Task: estimate the ML-r²SCAN+rVV10 result for Ga2SiSe (I-42d) (at 300 K).
Answer: lattice thermal conductivity (c) 11.4 W/(m K)

Task: estimate the ML-r2SCAN meta-GGA result for Ca5Ge2O8(SO4) (Pnma) (at 300 K).
Answer: lattice thermal conductivity (c) 1.09 W/(m K)

Q: What does ML-r2SCAN meta-GGA give for Rb2ScInS4 (I-4) (at 300 K)?
A: The lattice thermal conductivity (c) is 0.67 W/(m K).

Q: What does ML-r2SCAN meta-GGA give for Ca6PtTi5O18 (P3m1) (at 300 K)?
A: The lattice thermal conductivity (c) is 2.13 W/(m K).

Task: estimate the ML-r2SCAN meta-GGA result for TlAlSiO4 (C2/c) (at 300 K).
Answer: lattice thermal conductivity (c) 1.54 W/(m K)

Task: estimate the ML-r²SCAN+rVV10 result for Be3Zn2Ag2TeSe5 (Imm2) (at 300 K).
Answer: lattice thermal conductivity (c) 1.80 W/(m K)

Q: What does ML-r2SCAN meta-GGA give for Sr2VO2Se (R-3m) (at 300 K)?
A: The lattice thermal conductivity (c) is 6.6 W/(m K).

Task: estimate the ML-r²SCAN+rVV10 result for Mg2Ga2Se5 (P-3m1) (at 300 K).
Answer: lattice thermal conductivity (c) 1.12 W/(m K)

Task: estimate the ML-r2SCAN meta-GGA result for In2Ni2Pt9S14 (Imma) (at 300 K).
Answer: lattice thermal conductivity (c) 7.5 W/(m K)

Q: What does ML-r2SCAN meta-GGA give for Ba2Y(BO3)2F (P21/m) (at 300 K)?
A: The lattice thermal conductivity (c) is 1.16 W/(m K).

Task: estimate the ML-r²SCAN+rVV10 result for Te2CrO7 (Pmn21) (at 300 K).
Answer: lattice thermal conductivity (c) 2.08 W/(m K)

Q: What does ML-r²SCAN+rVV10 give for RbGdCl4 (P2/c) (at 300 K)?
A: The lattice thermal conductivity (c) is 0.59 W/(m K).

Q: What does ML-r²SCAN+U give for Co2(OLi)3P (C2/m) (at 300 K)?
A: The lattice thermal conductivity (c) is 6.7 W/(m K).

Task: estimate the ML-r2SCAN meta-GGA result for BaPtF6 (P-1) (at 300 K).
Answer: lattice thermal conductivity (c) 1.86 W/(m K)

Q: What does ML-r2SCAN meta-GGA give for ordered Ba0.75Ca0.25F2 (I4/mmm) (at 300 K)?
A: The lattice thermal conductivity (c) is 2.88 W/(m K).

Task: estimate the ML-r2SCAN meta-GGA result for Sm2CO4Te (Pbcm) (at 300 K).
Answer: lattice thermal conductivity (c) 2.39 W/(m K)